Rough figures, taken from calculations and perturbed at random

Q: What does approximate r2SCAN give for interstitially diffusing N in Au (space group Fm-3m) (fcc)?
A: The migration barrier (in all three dimensions) is 0.18 eV.

Q: What does approximate HSE06 give for the Ga_Al-Zn_Al pair in w-AlN?
A: The 0/-1 level relative to the VBM is 0.78 eV.

Q: What does approximate HSE06 give for Mg on the C sublattice directly beside Be at a site normally held by C in cubic diamond (C)?
A: The transition level for +1/0 relative to the VBM is 0.99 eV.

Q: What does approximate HSE06 give for the Ta_W-V_W pair in bulk 2H-WSe2?
A: The binding energy with pair and constituents neutral is 0.3 eV.

Q: What does approximate HSE06 give for Sc on Hf's site next to a vacancy of O in polar orthorhombic HfO2?
A: The thermodynamic -1/-3 level above the valence band is 5.43 eV.

Q: What does approximate HSE06 give for Li in place of one Mg atom paired with a Na atom occupying a Mg site in periclase (MgO)?
A: The energy released by the reaction Li_Mg(-1) + Na_Mg(-1) → Li_Mg–Na_Mg(-2) is -0.34 eV.

Task: estimate the approximate HSE06 result for the Si_Hf-Sr_Hf complex in HfZrO4 (space group Pc) (an ordered alloy) (remark: the host may rearrange around Si_Hf–Sr_Hf(0)).
Answer: location of ε(0/-2) above the valence band edge 1.54 eV

Q: What does approximate HSE06 give for Al at a Si site beside an Al atom occupying a Si site in Si-I?
A: The defect-pair binding energy for Al_Si(-1) + Al_Si(-1) + 2 h⁺ → Al_Si–Al_Si(0) is 0.5 eV.